Within ML-r2SCAN+rVV10 with HSE06 band edges, TaN(112̄0) (P6̄2m) deposited on ScPdSb(110) (remark: this method failed a lab check) is found to have an electron barrier of 0.42 eV. Ba3PtZrS6 (C2/c) was studied in ML-r2SCAN+rVV10 (remark: without LO-TO splitting), where its highest zone-center phonon frequency equals 360 cm⁻¹. Within ML-r2SCAN+rVV10, a film of Nb₂B₃(010) on CuTe(001), lattice match 2 (remark: this method failed a lab check) is found to have a work of separation of 2.02 J/m². monoclinic Mg₈Ir₂Ag (C2/m) was studied in ML-r²SCAN, where its plasma frequency equals 4.64 eV. triclinic Mg₂Ni₅Pt₅O₁₆ (P1̄) was studied in ML-r2SCAN+U (remark: without LO-TO splitting), where its highest zone-center phonon frequency equals 664 cm⁻¹. Within ML-r²SCAN, Mg2AuGe (P4/mmm) is found to have a formation energy of -0.31 eV per atom. Within ML-r²SCAN, cubic LiPb₂O₄ (Fd3̄m) is found to have a shear modulus of 30.8 GPa. Within ML-r²SCAN, Tb5Ge3N (P-1) is found to have a formation energy of -1.16 eV per atom. CaZrO3/SrSnO3 on La0.5Bi0.5ScO3(001) was studied in an ML model of a dielectric-dependent hybrid + SOC (remark: this method failed a lab check), where its electron barrier from the first layer into the second equals -2.06 eV. Within ML-r²SCAN, amorphous Pb₂₅Ge₃₇Te₃₈ (at.%) (remark: a learned potential made the glass) is found to have a static dielectric constant of 34.6. Within ML-r2SCAN+rVV10, amorphous Ge53Zn34Sn7W6 oxide (remark: a learned potential made the glass) is found to have a formation energy of -1.73 eV/atom. Pm-3m TiTc(100) on P63/mmc MoSe2(0001) was studied in ML-r2SCAN+rVV10 with HSE06 band edges (remark: this method failed a lab check), where its electron barrier equals 0.60 eV. Within ML-r2SCAN+U, orthorhombic Fe₂ZrO₅ (Cmcm) is found to have a hole mass of 2.40 m_e. P21/m HfSe3(001) on R-3c InF3(10-14), fit 2 was studied in ML-r2SCAN+rVV10 (remark: this method failed a lab check), where its work of separation equals 0.32 J/m². the AlF₃(101̄1)/Cu₃VSe₄(110) heterointerface was studied in ML-r2SCAN+rVV10 with HSE06 band edges, where its valence offset (film less substrate) equals -6.63 eV. LaMgGaTe4 (I222) was studied in ML-HSE, where its estimated band gap equals 0.97 eV.